These calculated values have been blurred a little, so none is exact

We ran approximate HSE06 on C on N's site next to Ga on Al's site in w-AlN and found that its transition level above valence band (+1/0) is 1.06 eV.
We ran approximate HSE06 on one Ti atom in place of a host Hf atom paired with the Ca-on-Hf substitution at nearest-neighbour distance in monoclinic HfO2 (remark: the host may rearrange around Ca_Hf–Ti_Hf(0); the host may rearrange around Ca_Hf(0)) and found that its binding energy (positive if they attract) (between neutral defects) is 0.16 eV.
When substitutional calcium on the aluminum sublattice paired with yttrium at an aluminum site in sapphire (Al2O3) is calculated with approximate HSE06, the transition level for +2/+1 relative to the VBM is 0.66 eV.
When the 1NN complex of the Fe_Ga substitutional defect with the Be_Ga substitutional defect in beta-Ga2O3 (C2/m) is calculated with approximate HSE06, the association energy for Be_Ga(0) + Fe_Ga(+1) → Be_Ga–Fe_Ga(+1) is 0.73 eV.
When the nearest-neighbour configuration of a single N vacancy and a single Sn atom replacing Ga in hexagonal GaN is calculated with approximate HSE06, the ε(+1/0) − E_V is 2.8 eV.
We ran approximate HSE06 on Al on Si's site next to Al on Si's site in Si-I and found that its E_B (neutral) is 0.27 eV.